formula, symmetry, case, method, remark, result
CeZr3O8, I-42m, -, ML-r2SCAN, -, total (electronic + ionic) dielectric constant 51.9
BiSb3O9, P21/m, Pb on Bi's site, ML-r2SCAN with HSE06 band edges, further charges may be stable, (−/0) charge transition level above the VBM 1.22 eV